Estimates for ideal, clean interfaces

Pm-3m PaIr3(100) grown on Fm-3m LuS(100) by surrogate r2SCAN+rVV10 → work of separation 3.16 J/m2